Q: What does ML-r2SCAN with HSE06's shift give for amorphous Ge36Ga27Te18Se19 (remark: a learned potential made the glass; this method failed a lab check)?
A: The estimated Eg (Tauc) is 0.78 eV.

Task: estimate the ML-r2SCAN with HSE06's shift result for a-Al0.44La0.36Hf0.2O0.671N0.619 (remark: a learned potential made the glass; this method failed a lab check).
Answer: estimated Eg (Tauc) 3.55 eV

Q: What does ML-r2SCAN with HSE06's shift give for amorphous Sr58In26Si16 oxynitride with 16% N (remark: a learned potential made the glass; this method failed a lab check)?
A: The estimated Eg (Tauc) is 2.97 eV.

Q: What does ML-r2SCAN with HSE06's shift give for amorphous Al75Si21Ti4 oxide (remark: a learned potential made the glass; this method failed a lab check)?
A: The estimated Eg (Tauc) is 4.44 eV.